1. MnTaO4 in I41md, No. 109: ML-r2SCAN+U magnetic moment 0.591 μB/atom